Machine-learning estimates, not calculations

When cubic YRh2(110)/orthorhombic AlGaN2(100) [wurtzite (11-20)] is calculated with surrogate r²SCAN+rVV10 (remark: this method failed a lab check: work of separation), the ideal work of separation (W_sep) is 2.41 J/m^2.